Values estimated by a neural network for possibly hypothetical materials (not simulated directly).

ML-r²SCAN+rVV10 run on Cd₂In₃SiSb₃Se₁₅ in P4̄2m finished: predicted VBM–CBM gap = 1.34 eV
ML-r²SCAN+rVV10 run on Ir(111)/Nb-terminated NbB₂(0001) interface (remark: this method failed a lab check) finished: W_sep = 6.33 J m-2
ML-DFT (r2SCAN) run on AuSb deposited on a-ZrO₂ (remark: a learned potential made the glass) finished: work of adhesion W_ad for rigid separation = 0.30 J m-2
ML-HSE06+SOC run on In₀.₁₂₅Ga₀.₈₇₅As₀.₈₁₂₅P₀.₁₈₇₅–Ga₀.₆₂₅Al₀.₃₇₅P heterointerface, strained to AlP (110) (remark: this method failed a lab check) finished: conduction band offset E_c(Al₀.₃₇₅Ga₀.₆₂₅P) − E_c(In₀.₁₂₅Ga₀.₈₇₅As₀.₈₁₂₅P₀.₁₈₇₅) = 0.10 eV
ML-RPBE run on Hf2S3 in R-3, (21-31) surface finished: C adsorption energy (RPBE) = 3.02 eV
ML-r²SCAN, quasi-harmonic to first order run on NiZn₄N₄ (nickel zinc nitride) in I4/mmm finished: direction-averaged linear expansion coefficient α_L(300 K) computed with the r2SCAN functional = 11.4 ppm/°C
ML-DFT (r2SCAN) run on Pt₂AlSi (platinum aluminum silicide) in P4/nmm finished: ω_p = 5.65 eV
ML-r²SCAN+rVV10 run on Pb(111)/MoO₂(1̄01) interface (remark: this method failed a lab check) finished: W_sep = 0.51 J m-2